SnGe3Se4 (#31) by ML-r²SCAN+rVV10 (remark: without LO-TO splitting) -> highest optical phonon frequency at Γ 202 1/cm
amorphous ZTO (Zn:Sn = 62:38) by ML-r²SCAN+rVV10 (remark: a learned potential made the glass) -> E-modulus 111 GPa
junction between SrHfO3 and Ba0.5Sr0.5HfO3 grown on SrHf0.75Ti0.25O3(001) by an ML model of a dielectric-dependent hybrid + spin-orbit coupling (remark: this method failed a lab check) -> valence band lineup (SrHfO3 measured from Ba0.5Sr0.5HfO3) -0.01 eV
YB4(100)/YScO3(100) interface by ML-r²SCAN+rVV10 with HSE06 band edges (remark: this method failed a lab check) -> barrier height ΦBn 2.39 eV
amorphous tellurium niobium oxide (Nb/(Te+Nb) = 0.27) by ML-r²SCAN with HSE06's shift (remark: a learned potential made the glass; this method failed a lab check) -> predicted optical band gap Eg from the Tauc plot 3.56 eV
RbTl(CO3)2 (C2/c), (11-2) surface by ML-r²SCAN -> surface energy σ 0.32 J m⁻²
Cu5Ge (#189), (11-21) slab by an ML model of the study of adsorption in HSE06 (starting from r²SCAN's structures) -> HSE06 adsorption energy of H -0.33 eV
amorphous 87.6SiO2-9.6Ta2O5-2.8Y2O3 (mol%) by ML-HSE06 (remark: a learned potential made the glass) -> predicted band gap Eg including band-tail states 5.37 eV
amorphous Sr63Sb31Y6 oxynitride with 20% N by ML-HSE06 (remark: a learned potential made the glass) -> predicted band gap Eg including band-tail states 3.09 eV
AlInCu2Te4 (#82), vacant Te site, growth conditions giving the lowest defect formation energy by ML-r²SCAN+rVV10 with HSE06 band edges (remark: further charges may be stable) -> midgap formation energy 2.03 eV
ZrNiTeO6 (#163) by ML-r²SCAN+U -> hole mass 4.5 m_0
Ge10H12La2O16 (I-42m) by ML-r²SCAN+rVV10 -> hole mass 5.7 m_0